* amorphous germanium-arsenic-tellurium (23 at.% Ge, 24 at.% As and 53 at.% Te): ML-r²SCAN with HSE06's shift (remark: a learned potential made the glass; this method failed a lab check) predicted Tauc band gap 0.63 eV
* amorphous Ge-Y-Si-O (cation ratio Ge:Y:Si = 44:29:27): ML-r²SCAN with HSE06's shift (remark: a learned potential made the glass; this method failed a lab check) predicted Tauc band gap 5.21 eV
* amorphous Zr-Mg-La-O (cation ratio Zr:Mg:La = 73:14:13): ML-r²SCAN with HSE06's shift (remark: a learned potential made the glass; this method failed a lab check) predicted Tauc band gap 5.22 eV
* amorphous P20.5Si11.5O55.8N12.2: ML-r²SCAN with HSE06's shift (remark: a learned potential made the glass; this method failed a lab check) predicted Tauc band gap 6.18 eV
* amorphous Ta25.4Lu10.9O31.9N31.9: ML-r²SCAN with HSE06's shift (remark: a learned potential made the glass; this method failed a lab check) predicted Tauc band gap 3.23 eV
* amorphous Sn61Zn22Si13W4 oxide: ML-r²SCAN with HSE06's shift (remark: a learned potential made the glass; this method failed a lab check) predicted Tauc band gap 2.79 eV
* amorphous B60Si40 oxynitride with 62% N: ML-r²SCAN with HSE06's shift (remark: a learned potential made the glass; this method failed a lab check) predicted Tauc band gap 4.61 eV
* amorphous Al59Ti23Mg18 oxide: ML-r²SCAN with HSE06's shift (remark: a learned potential made the glass; this method failed a lab check) predicted Tauc band gap 4.46 eV
* amorphous Ba66Ti34 oxide: ML-r²SCAN with HSE06's shift (remark: a learned potential made the glass; this method failed a lab check) predicted Tauc band gap 4.63 eV
* amorphous germanium-phosphorus-tellurium (53 at.% Ge, 15 at.% P and 32 at.% Te): ML-r²SCAN with HSE06's shift (remark: a learned potential made the glass; this method failed a lab check) predicted Tauc band gap 0.29 eV
* amorphous La-Ti-Lu-O (cation ratio La:Ti:Lu = 57:30:13): ML-r²SCAN with HSE06's shift (remark: a learned potential made the glass; this method failed a lab check) predicted Tauc band gap 4.63 eV
* amorphous germanium-tellurium-selenium-sulfur (54 at.% Ge, 15 at.% Te, 11 at.% Se and 20 at.% S): ML-r²SCAN with HSE06's shift (remark: a learned potential made the glass; this method failed a lab check) predicted Tauc band gap 0.54 eV
* amorphous C64Bi20Hf9Te7 oxide: ML-r²SCAN with HSE06's shift (remark: a learned potential made the glass; this method failed a lab check) predicted Tauc band gap 4.46 eV
* amorphous tin-germanium-selenium-sulfur (13 at.% Sn, 5 at.% Ge, 41 at.% Se and 41 at.% S): ML-r²SCAN with HSE06's shift (remark: a learned potential made the glass; this method failed a lab check) predicted Tauc band gap 1.53 eV
* amorphous Lu-Ba-La-O (cation ratio Lu:Ba:La = 51:34:15): ML-r²SCAN with HSE06's shift (remark: a learned potential made the glass; this method failed a lab check) predicted Tauc band gap 4.51 eV
* amorphous germanium-tellurium-selenium (16 at.% Ge, 47 at.% Te and 37 at.% Se): ML-r²SCAN with HSE06's shift (remark: a learned potential made the glass; this method failed a lab check) predicted Tauc band gap 0.91 eV